Neural-network predictions for known or invented materials

RuMo3Te4S4 (P-6m2), T = 300 K | ML-r2SCAN+rVV10 | 50% thermal conductivity accumulation frequency: 77.3 cm^-1
Hf4ZnC2P (P-6m2) | ML-r2SCAN | predicted E_g^SOC: 0.00 eV
Ba2La9Te7Se2Cl2 (I4mm) | ML-r2SCAN+rVV10 | product of resistivity and electron mean free path along the least favourable axis: 86 ×10⁻¹⁶ Ω m²
CaWO4(101)/BaSiO3(001) interface | ML-r2SCAN+rVV10 | shortest interatomic distance across the interface: 2.24 Å
Na3Lu3SnO8 (R-3m) | ML-r2SCAN | non-SOC r2SCAN band gap: 3.55 eV
Sc2Zr2O7 (C2/m), nitrogen on the oxygen site (NO), in the growth limit that most favours this defect | ML-r2SCAN with HSE06 band edges (remark: further charges may be stable) | E_f(q = +2, E_F = E_VBM): -1.04 eV
Y5H6N10O (P-1) | ML-r2SCAN + spin-orbit coupling | coefficient α of the linear-in-k spin splitting in the conduction band: 0.0000 eV Å
B0.734C0.191N0.074:H glass (6 at.% H, ρ = 2.817 g/cm³) | ML-r2SCAN+rVV10 (remark: a learned potential made the glass; the potential biases the coordination) | average coordination number: 5.1